Values estimated by a neural network (not first-principles results).

Task: estimate the ML-r2SCAN+U shifted to the HSE06 gap result for RaFe2AmO5 (P4/nmm).
Answer: 589 nm absorption coefficient due to k-conserving transitions 0 per μm

Q: What does ML-r2SCAN shifted to the HSE06 gap give for LiBF₄ (Pnma)?
A: The 589 nm absorption coefficient due to k-conserving transitions is 0 per μm.